However they are worded, all statements below give machine-learned estimates of the named method's results, not calculations or measurements. Some random noise has been added.

The relaxed work of separation obtained with ML-r2SCAN for the Pd(111)/VB(111) interface with C at a dose of 9.5e14 cm^-2 (remark: not checked against measurements) is 2.21 J/m².
Turning to Fe at an interstitial site bound to the In3V cluster in diamond-cubic Ge (Fd-3m), the ML-HSE06 capture energy (drop in energy on adding one neutral interstitial to the neutral cluster) amounts to 1.8 eV.
[ML-HSE06] The pairing energy (neutral defects, energy cost of separating the pair) for substitutional lithium on the zinc site complexed with interstitial molybdenum (Li_Zn–Mo_i) in zincblende SZn (No. 216) is about 4.0 eV.
System: the Mn interstitial at an interface site in the Ir/Si(111) stack (remark: an idealized interface); functional: ML-r2SCAN; interface segregation energy (lowest-energy interface site minus semiconductor bulk site): about -2.1 eV.
